Estimates, from a fitted model

For each compound: ML-estimated maximum zone-centre phonon frequency [cm⁻¹]; ML-estimated Debye temperature θ_D [K]; ML-estimated shear modulus [GPa]; ML-estimated thermal conductivity [W m⁻¹ K⁻¹]; ML-estimated polycrystalline Young's modulus [GPa]
Nb4TeH8I2 = 1800 222 20 4.09 51
Cs2Hf0.99Re0.01Cl6 = 320 140 6.7 0.71 17
AgMnCs2B6N6 = 1900 301 26 2.48 66
NaYb2LuCl4Br6 = 300 152 10 0.74 27
BiAsS2Te = 290 190 18 0.66 45
InErS3 = 340 245 26 1.71 67
CoMnH4O4 = 3600 422 28 2.66 69
CuAgBr2O8 = 900 224 13 1.48 33